# A fitted model's guesses for materials that may not exist

| formula | symmetry | functional | onset of direct absorption at 10 per μm [eV] |
|---|---|---|---|
| Cd3 Cl3 F11 Fr2 Pr2 | P2₁ | ML-r2SCAN+rVV10 shifted to the HSE06 gap | 6.7 |
| C2H4Ba2F2O6S2 | P21/c | ML-r2SCAN+rVV10 shifted to the HSE06 gap | 8.7 |
| Cu1 La2 S1 Te3 Tl1 | P1̄ | ML-r2SCAN+rVV10 shifted to the HSE06 gap | 2.3 |
| K6OS2 | P-3m1 | ML-r2SCAN+rVV10 shifted to the HSE06 gap | 3.9 |
| Gd1 Mo1 O6 Y1 | P312 | ML-r2SCAN shifted to the HSE06 gap | 4.2 |
| NaLaCaF6 | P3 | ML-r2SCAN shifted to the HSE06 gap | 9.7 |
| MgGe2O5 | Pnma | ML-r2SCAN shifted to the HSE06 gap | 6.1 |
| Se1 Sr1 Zn1 | C2/m | ML-r2SCAN+rVV10 shifted to the HSE06 gap | 1.8 |